Surrogate-model predictions for known or invented materials.

ML-r²SCAN gives Zr4CuInC2 (space group P-6m2) an estimated VBM–CBM gap of 0.00 eV.
ML-r²SCAN+rVV10 predicts that monoclinic K3La2ScSe6 (space group C2/m, #12) has an estimated VBM–CBM gap of 2.28 eV.